Estimates, from a fitted model

Columns: ML-estimated E_g [eV]; ML-estimated mean atomic volume [Å³]; ML-estimated thermal conductivity [W/(m K)]; ML-estimated modulus of rigidity [gigapascals]; ML-estimated Young's modulus [GPa]
AgIn2AsSe2 (I-4m2), 0.76 27.5 1.4 17.9 47.7
KB<sub>4.96</sub>Lu<sub>0.04</sub>PbO<sub>9</sub>, 3.12 12.01 2.6 27.4 66
SnI0.7F3.3, 3.15 19.86 1.7 13.3 32.6
NIrO<sub>3</sub>, 1.67 12.04 6.7 30.7 80
LaBiTe<sub>2</sub>O<sub>9</sub>, 3.15 13.84 1.4 48.2 124
Al<sub>1.9</sub>Ga<sub>0.1</sub>Ru, 0.34 13.85 10 107 258
CeNb<sub>0.4</sub>Sb<sub>0.6</sub>O<sub>4</sub>, 2.85 13.79 2.6 58 150
SrPr2Te5O14, 3.61 16.05 1.1 27.4 69
Si<sub>0.2</sub>Ge<sub>0.8</sub>O<sub>2</sub>, 5.52 12.73 6.4 35.4 86
Hg<sub>4</sub>GeS<sub>6</sub>, 1.84 23.4 0.64 17.5 46.0
Ga0.29Sb1.71Se0.3, 0.55 29.4 1.3 21.2 53
GdO<sub>6</sub>Sr<sub>2</sub>Ta, 4.66 14.32 2.5 71 180
GaN0.9P0.1, 2.87 12.19 34 109 263
CsGaSn2O6, 3.65 14.42 4.2 60 158
HgZn<sub>2</sub>Se<sub>3</sub>, 1.21 24.3 1.3 22.8 61
CrBi<sub>2</sub>SbSe<sub>3</sub>S<sub>3</sub>, 0.60 23.9 0.64 21.8 53